# Neural-network predictions for known or invented materials (not first-principles results)

Calculations on Sr2AsI (R-3m) with ML-r2SCAN yield a G-modulus of 19 GPa.

With ML-r2SCAN, we obtain for a neutral Zn vacancy in Hg2CdZnS4 (I-42m) (Zn-rich) a ΔE<sub>f</sub> of 3.8 eV.

With ML-r²SCAN with HSE06 band edges, we obtain for F<sub>S</sub> in rhombohedral CuGePS (R3m) (in the growth limit that most favours this defect) (remark: further charges may be stable) an energy of defect formation with the Fermi level at the gap centre of 1.2 eV.

With ML-r2SCAN, we obtain for the AlN (10-10)–TiSi<sub>2</sub> interface an interfacial energy γ of 2.2 J m⁻².

With ML-r2SCAN, we obtain for cubic DyLa<sub>4</sub>Cu intermetallic (F-43m) a heat of formation of 0.0 eV per atom.

Calculations on a HfGe<sub>2</sub> (010) contact to GeZr (110) [F-43m] with ML-r²SCAN+rVV10 with HSE06 band edges (remark: this method failed a lab check) yield an electron Schottky barrier of 0.4 eV.

Calculations on the (10-17) rhombohedral titanium beryllium silicide Ti<sub>3</sub>Be<sub>7</sub>Si<sub>2</sub> surface (R-3m) with ML-r2SCAN yield a specific surface energy of 2.3 J m⁻².

With ML-r2SCAN, we obtain for the AlGaAs<sub>2</sub> (110)–Cr<sub>3</sub>Si interface an interfacial energy γ of 2.1 J m⁻².

Calculations on the (010) orthorhombic cesium lanthanum zinc telluride CsLaZnTe<sub>3</sub> surface (Cmcm) with ML-r²SCAN+rVV10 yield an ionisation energy of 3.3 eV.

With ML-r2SCAN, we obtain for the (102) surface of NaPN2 (I-42d) a specific surface energy of 1.8 J m⁻².

Calculations on tetragonal Sc<sub>2</sub>Pd intermetallic (I4/mmm) with ML-r2SCAN yield a bare plasma frequency ω<sub>pl</sub> of 4.0 eV.

With ML-r2SCAN, we obtain for GeSeS (P-1) a hole effective mass m<sub>p</sub>* of 1.7 m_0.

Calculations on the GaSb (100)–PdPb<sub>2</sub> interface with ML-r2SCAN yield an interfacial energy γ of 0.5 J m⁻².

Calculations on the (11-22) surface of HoBr2F (P63/mmc) (from the bulk band edges) with ML-HSE06 (remark: 4f levels left out) yield an ionisation energy of 7.9 eV.

Calculations on O<sub>Cu</sub> in rhombohedral CuSb<sub>3</sub>(PO<sub>4</sub>)<sub>6</sub> (R3) (in the growth limit that most favours this defect) with ML-r²SCAN with HSE06 band edges (remark: further charges may be stable) yield an energy of defect formation with the Fermi level at the gap centre of 4.7 eV.

With ML-r2SCAN, we obtain for the GaN (0001)–Pt<sub>3</sub>Te<sub>4</sub> interface an interfacial energy γ of 1.4 J m⁻².

With ML-HSE06 + spin-orbit coupling, we obtain for the junction between Si<sub>0.09375</sub>Ge<sub>0.90625</sub> and Al<sub>0.875</sub>Ga<sub>0.125</sub>As, (001) orientation, at the in-plane lattice constant of GaAs (remark: this method failed a lab check) a hole barrier from Si<sub>0.09375</sub>Ge<sub>0.90625</sub> into Al<sub>0.875</sub>Ga<sub>0.125</sub>As of 1.1 eV.

With ML-r²SCAN+rVV10, we obtain for rhombohedral Na<sub>2</sub>Li<sub>2</sub>GeS<sub>4</sub> (R-3m) a static dielectric constant κ of 9.

With ML-r2SCAN, we obtain for tetragonal Zr<sub>2</sub>Si<sub>4</sub>InSn<sub>3</sub> (P-4m2) a bare plasma frequency ω<sub>pl</sub> of 4.0 eV.

Calculations on the Ge (110)–ErGa<sub>2</sub> interface with ML-r2SCAN yield an interfacial energy γ of 0.4 J m⁻².

Calculations on tetragonal CoRh<sub>9</sub>Ir<sub>2</sub> intermetallic (P4/mmm) with ML-r2SCAN yield a bulk modulus K of 287 GPa.

Calculations on the junction between GaAs and AlAs<sub>0.5</sub>P<sub>0.5</sub>, (110) orientation, at the in-plane lattice constant of Zn<sub>0.4375</sub>Mg<sub>0.5625</sub>S with ML-HSE06 + spin-orbit coupling (remark: this method failed a lab check) yield a hole barrier from GaAs into AlAs<sub>0.5</sub>P<sub>0.5</sub> of 0.9 eV.

Calculations on a-Si<sub>0.09</sub>As<sub>0.22</sub>Sb<sub>0.18</sub>Te<sub>0.07</sub>S<sub>0.44</sub> with ML-HSE06 (remark: a learned potential made the glass) yield an estimated band gap excluding tail states of 2.2 eV.

With ML-r²SCANh, we obtain for monoclinic mercury tungsten oxide HgWO<sub>4</sub> (C2/c) a static dielectric constant κ of 13.

Calculations on amorphous Ta82Si13Ca5 oxide with ML-r2SCAN (remark: a learned potential made the glass) yield a static relative permittivity ε<sub>r</sub> of 16.

With ML-r2SCAN, we obtain for a-ZrO<sub>2</sub> with a crystalline NbSnN<sub>2</sub> metal gate, with 7 O/nm² at the interface (remark: a learned potential made the glass) an unrelaxed W<sub>sep</sub> of 3.7 J m⁻².

With ML-r²SCAN+rVV10, we obtain for the (110) monoclinic rubidium plutonium fluoride RbPuF<sub>5</sub> surface (C2/c) an ionisation energy of 6.3 eV.

Calculations on the junction between CaSnO<sub>3</sub> and La<sub>0.5</sub>Bi<sub>0.5</sub>LuO<sub>3</sub>, (001) orientation, at the in-plane lattice constant of PbHf<sub>0.5</sub>Ti<sub>0.5</sub>O<sub>3</sub> with an ML model of a dielectric-dependent hybrid + spin-orbit coupling (remark: this method failed a lab check) yield an electron barrier from CaSnO<sub>3</sub> into La<sub>0.5</sub>Bi<sub>0.5</sub>LuO<sub>3</sub> of 1.1 eV.

With ML-r²SCAN+rVV10 with HSE06 band edges, we obtain for the BAs (110)/cubic LaAlO<sub>3</sub> (110) heterojunction, fit 2 a hole barrier from BAs into LaAlO<sub>3</sub> of 3.9 eV.

Calculations on Ca (111)/B<sub>2</sub>O<sub>3</sub> (01−11) with ML-r²SCAN+rVV10 with HSE06 band edges yield an electron Schottky barrier of 2.1 eV.

Calculations on hexagonal Ta<sub>8</sub>Si<sub>3</sub>P<sub>12</sub> (P-62m) with ML-r2SCAN yield an estimated band gap E<sub>g</sub> of 0.0 eV.

Calculations on cubic rubidium potassium molybdenum fluoride Rb<sub>2</sub>KMoF<sub>6</sub> (Fm-3m) with ML-r²SCAN+U yield a hole effective mass m<sub>p</sub>* of 17 m_0.